Properties predicted by machine learning for real and hypothetical materials (not simulated directly).

- Ni3Pt on amorphous Al2O3: ML-DFT (r2SCAN) (remark: a learned potential made the glass) work per unit area to separate the interface without relaxation 1.54 J m-2
- V(110)/BaO-terminated cubic perovskite-structured BaZrO₃(001) interface: ML-r²SCAN+rVV10 with HSE06 band edges n-type Schottky barrier 0.52 eV
- FeP₂(010)/PdF₄(010) heterointerface: ML-r²SCAN+rVV10 with HSE06 band edges valence band offset (FeP₂ relative to PdF₄) 0.87 eV
- Zn₂InNbN₄ [R3, rhombohedral]: ML-r²SCANh electronic part of the relative permittivity (εel) 6.15
- CaSiAsP [I212121], (102) surface: ML-r²SCAN+rVV10 E_vac − E_VBM 4.57 eV
- Ca₁₁MgZn₂Ga₉ [P4mm, tetragonal]: ML-DFT (r2SCAN) electron-phonon resistivity at 300 K 25.9 μΩ·cm
- Ce(111)/SiO₂(0001) (quartz type) interface: ML-r²SCAN+rVV10 with HSE06 band edges n-type Schottky barrier 1.23 eV
- CaZr2O5 [Pnma]: ML-HSE06, on the structure from r²SCAN HSE06 electronic dielectric constant 3.93
- GeSi₂O₆ [C2/c, monoclinic], F(O) defect: ML-hybrid DFT (HSE06) (remark: further charges may be stable) (1-/0) charge transition level above the VBM 4.46 eV
- amorphous silicon titanium oxynitride (Si₀.₇₇Ti₀.₂₃O₁.₇₉₇N₀.₁₃₅): ML-DFT (r2SCAN) (remark: a learned potential made the glass) energy of formation -2.79 eV/atom
- NaI(110) with a Ni(111) overlayer: ML-r²SCAN+rVV10 with HSE06 band edges (remark: this method failed a lab check) n-type Schottky barrier 1.47 eV
- amorphous As₀.₄₅S₀.₂₇Te₀.₂₁Ga₀.₀₇: an ML model of a learned potential density (d) 4.34 g cm⁻³
- Sc [P63/mmc], dilute Ru solute: ML-DFT (r2SCAN) solution energy E_sol (elemental solute reference) -0.34 eV
- Ca₂MgPt₂ [Pm, monoclinic]: ML-DFT (r2SCAN) plasma energy 3.93 eV
- Pd₈Au₂Rb (112) [C2/m, monoclinic]: ML-DFT (r2SCAN) work function Φ 4.31 eV
- amorphous Se₀.₅S₀.₂₈Ga₀.₁₂Ge₀.₁: ML-hybrid DFT (HSE06) (remark: a learned potential made the glass) estimated electronic gap not counting tail states 2.16 eV